Estimates, from a fitted model

# ML-estimated forbidden gap [electron-volts]; ML-estimated Debye temperature θ_D [K]; ML-estimated total thermal conductivity [W/(m K)]
rhombohedral GeSbTe₃ (R3̄), 0.41 170 0.72
Fe₁.₉₁O₃P₀.₀₄₃₁V₀.₀₁₀₈, 2.23 560 8.5
Be₀.₂Cd₂.₈Sb₂, 0.38 150 0.90
Si₂.₅₃Ge₀.₄₇Bi₄O₁₂, 4.30 360 2.39
Mg₀.₄₅Ga₁.₅₅O₃, 5.23 530 8.5
cubic Sm₂S₂.₃Se₀.₇ (Ia3̄), 2.51 270 1.91
orthorhombic Cs₀.₈Rb₀.₂HoHgTe₃ (Cmcm), 1.67 130 0.478
TaAgS₂O₇, 3.62 310 1.45